A fitted model's guesses for known or invented materials (not first-principles results).

ML-HSE06 predicts that melt-quenched amorphous Ge22Si49As17Sb12 (remark: a learned potential made the glass) has an estimated E_gap (excl. tail states) of 1.72 eV. ML-r²SCAN with HSE06 band edges predicts that C replacing P in Mg5P2Te2 (P4_2/nmc) (in the growth limit that most favours this defect) (remark: further charges may be stable) has a midgap formation energy of 1.94 eV.